Estimates, from a fitted model

Columns: ML-estimated fundamental gap [eV]; ML-estimated characteristic Debye temperature [K]; ML-estimated thermal conductivity [W m⁻¹ K⁻¹]; ML-estimated atomic volume Ω [Å³]
samarium oxide (SmO2) = 4.56, 418, 4.98, 13.38
GeS0.3Se0.7 = 1.30, 231, 1.40, 22.1
aluminum vanadium selenide (AlV4Se8) = 0.18, 295, 2.02, 19.73
Ba0.8C35.2H30O6 = 2.06, 290, 3.74, 9.95
As0.04P1.96C = 1.68, 390, 18.0, 16.96
Ca3Mg3O14P2S = 7.14, 543, 1.80, 12.14
lithium neodymium phosphide (Li3NdP2) (space group P-3m1) = 1.19, 456, 3.00, 17.16
SrBiO(AsO4) (space group P-1) = 3.51, 297, 1.70, 15.23
Y0.96Yb0.04NiH3SO7 (space group Pnma) = 4.41, 469, 2.42, 9.98
strontium nickel tin oxide (Sr0.75Ni0.25SnO3) = 3.30, 455, 2.67, 13.14
Sr0.0067Ir0.6633Se2 = 0.64, 269, 3.66, 19.77
V1.6Li0.4Pb4Se6O21 = 3.26, 249, 0.99, 14.91
rubidium lead oxide (Rb2PbO2) (space group C2/c) = 2.50, 162, 1.03, 24.7
lithium nickel tin selenide (Li2NiSnSe4) = 0.91, 220, 1.48, 22.3
Sb0.56Bi0.44OI = 1.87, 152, 1.02, 24.5
Ca3Se8S3Cl = 2.10, 209, 0.92, 25.5
holmium cadmium phosphide (HoCd3P3) (space group P6_3/mmc) = 1.06, 273, 2.86, 22.7
zinc silver gallium telluride (ZnAgGaTe3) = 1.30, 193, 1.15, 29.2
Ca2H2Se0.4S1.6O9 = 6.25, 406, 1.45, 11.93
AsSbSe5Ti2 = 0.56, 232, 0.89, 22.9
CuHgS0.95Te0.05F = 1.96, 180, 0.79, 17.47
KMo3S12Te2 = 1.46, 202, 1.52, 24.6
Sr4.0035Ba4.0035Ge2.043Bi7.949Se24 = 0.76, 187, 0.375, 29.1
lithium niobium tantalum oxide (LiNb0.1Ta0.9O3) = 4.29, 495, 3.90, 10.59
holmium iron sulfide (HoFeS3) = 0.79, 302, 1.70, 19.15
K3Ga2As3 = 1.20, 207, 2.02, 28.6
Sb0.8B0.2F3 = 5.36, 198, 0.82, 15.91
S0.7O0.3 = 2.86, 194, 3.00, 22.1
Ge0.5Si0.5O2 = 6.80, 458, 8.1, 12.83
hafnium cobalt selenide (Hf0.99Co0.01Se2) = 1.22, 191, 5.3, 24.9
CaIrO6Sr3 = 0.89, 367, 2.21, 14.13
Ca4P2I3 = 2.36, 227, 1.40, 31.2